Machine-learning estimates, not calculations

Compound, Theory, Remark, Ideal work of separation [J m-2]
YH₂(110) on NdGa₂(0001), ML-predicted r2SCAN+rVV10, -, 1.87
CuSe₂(010) on K₃OI(100), ML-predicted r2SCAN+rVV10, this method failed a lab check: work of separation, 0.87